Learned estimates of DFT results for real and hypothetical materials (not first-principles results).

At the ML-r2SCAN+rVV10 shifted to the HSE06 gap level, Rb₆Po₃IBr₁₄ (C2/m, #12) shows a refractive index at 589 nm of 2.38.

According to ML-r2SCAN shifted to the HSE06 gap, HfCeO₄ (I4₁/a, #88) has a refractive index at 589 nm of 2.35.

At the ML-r2SCAN shifted to the HSE06 gap level, Rh₂Mo₃O₉ (P6₃/m, #176) shows a refractive index at 589 nm of 3.28.

According to ML-r2SCAN+rVV10 shifted to the HSE06 gap, C₆H₅FP₂O (P2₁/c, #14) has a refractive index at 589 nm of 1.95.